crystal  space group  method  reflectance (λ = 650 nm) [%]
Ca1 Hf1 Nb1 Pd2  I-4m2  ML-r²SCAN  49
Fe5 La4 Rh1 Ru1  P3m1  ML-r²SCAN  57
TiRhPdAu  Pmmm  ML-r²SCAN  66
Ag2 Ca8 Si1  Cm  ML-r²SCAN  60
Ru2ZnGe  Fm-3m  ML-r²SCAN  36
ZrSnAl  I41/amd  ML-r²SCAN  51
La2Sn3InAl4  P-4m2  ML-r²SCAN  63
Ca5 Ga2 Pd1  I4/mcm  ML-r²SCAN  61
Hf1 Mo1 Nb1 W1  Immm  ML-r²SCAN  58
Au1 In2 La1  Cmcm  ML-r²SCAN  58
GaScRh2  P4/mmm  ML-r²SCAN  52
Sc4InGa2Fe2Rh17  C2/m  ML-r²SCAN  65
Au1 Zn5  C2/m  ML-r²SCAN  77
Mn4 Ta1 Ti3  Pmmm  ML-r²SCAN  49
Ba1 La3 Mg2  P6/mmm  ML-r²SCAN  67
Cr6 Er1 Sn5  R-3m  ML-r²SCAN  51
Be1 Sb4 Si3  R3m  ML-r2SCAN+rVV10  38
ordered Hf0.8Zr0.2N  Pnma  ML-r²SCAN  92
BaGaAs2  Cmcm  ML-r²SCAN  37
Ga1 Mn6  R-3  ML-r²SCAN  49
Fe1 Ru1 Ta3 V3  P-43n  ML-r²SCAN  64
Er1 Ga5 Mo3 Pd1 W3  P31m  ML-r²SCAN  54
Cl1 Mo4 Ti5  P4/mmm  ML-r²SCAN  57
Ca4La2Hf3Zr3As12  R-3m  ML-r²SCAN  39
AlCo3SnPt8  P-31m  ML-r²SCAN  63
Mg6SnZn5  P2/m  ML-r²SCAN  83
Ag2 La1 Sb2 Y1  P-3m1  ML-r²SCAN  49
Hf1 Rh12 Sr3  P63/mmc  ML-r²SCAN  67
Au2 Mg3 Sr1  C2/m  ML-r²SCAN  76
Ag3 In4 Sr2 Zn1  P3m1  ML-r²SCAN  72
Au4 Ca1 La3  I4/mmm  ML-r²SCAN  62
Cd3 Dy1  Cmcm  ML-r²SCAN  61